# Machine-learning estimates for materials that may not exist (not simulated directly)

formula & space group & method & spin polarisation of current [%] \\
\hline
Co3Sc2S2 & Fm-3m & ML-r²SCAN & 27 \\
Ta3Mn4Re7Ge6 & Cmmm & ML-r²SCAN & -4 \\
C2Cu4Ni & #63 & ML-r²SCAN & 15 \\
Sc4RuTe & P21/m & ML-r²SCAN & 3 \\
Ba2IrO6Sn & #225 & ML-r²SCAN & -100 \\
Sb4IrPt5 & P4/mmm & ML-r²SCAN & 14 \\
Ce24Al3ZnGa3Te & Cmmm & ML-r²SCAN & -30 \\
AgFe6Ga & #123 & ML-r²SCAN & 76 \\
Eu4F10K & #139 & ML-r²SCAN & 100 \\
TaNbCrMn & P4mm & ML-r²SCAN & -31 \\
MgNi7P2 & #12 & ML-r²SCAN & 19 \\
Sc4CoNi2 & R-3m & ML-r²SCAN & 13 \\
AlFe11V & #44 & ML-r²SCAN & 54 \\
CuSi2W & #115 & ML-r²SCAN & 4 \\
As2CeMn2 & #139 & ML-r²SCAN & -4 \\
As3CrNi12 & #123 & ML-r²SCAN & 18 \\
Ag2CoCrFe3La4 & #51 & ML-r²SCAN & 27 \\
AuBNi2Pd8Zr2 & #2 & ML-r²SCAN & 12 \\
CrCuNaTe3 & #11 & ML-r2SCAN+rVV10 & -5 \\
Mn2Si2Th & #139 & ML-r²SCAN & 4 \\
Cd2Ce & #191 & ML-r²SCAN & -25 \\
La6Ni2Ru & #71 & ML-r²SCAN & 0 \\
CoFe2RhSe6 & #139 & ML-r2SCAN+U & 33 \\
Ir3SiTi12 & #65 & ML-r²SCAN & 5 \\